Estimated by a model fitted to DFT

Task: estimate the surrogate HSE06 result for F on O's site next to interstitial N in θ-Al2O3 (C2/m).
Answer: association energy for F_O(+1) + N_i(-1) → F_O–N_i(0) 1.41 eV

Q: What does ML-HSE06 give for the nearest-neighbour configuration of one N atom in an interstitial position and a single Be interstitial in 4H-SiC (P63mc)?
A: The binding energy (positive if they attract) (between neutral defects) is 2.13 eV.